Machine-learning estimates, not calculations

Fd-3m Pd13Te3(100) on P4/mmm MnPt(001) by surrogate r²SCAN+rVV10 → work of separation 3.62 J/m²
CaAg(010)/MnPt(101) interface by surrogate r²SCAN+rVV10 → work of separation 2.08 J/m²